Calculated results with some random noise added

- baddeleyite (ZrO2), substitutional Ge on the Zr sublattice paired with substitutional La on the Zr sublattice: approximate HSE06 (remark: the host may rearrange around La_Zr(+2)) binding energy at E_F = the host's own trapped hole's level 0.27 eV
- α-Al2O3, fluorine at an oxygen site beside carbon on the oxygen site: approximate HSE06 binding energy, neutral complex from neutral partners 4.98 eV